Predictions of a model fitted to DFT for materials that may not exist (not first-principles results)

At the ML-r2SCAN with HSE06 band edges level, zirconium on the carbon site in H9C13IO9 [P-1, no. 2] (remark: further charges may be stable) shows a (+/0) CTL above the VBM of 1.55 eV.

According to ML-r2SCAN+rVV10 with HSE06 band edges, an oxygen self-interstitial in OSZn2 [P-4m2, no. 115] (remark: further charges may be stable) has a (+/0) CTL above the VBM of 0.54 eV.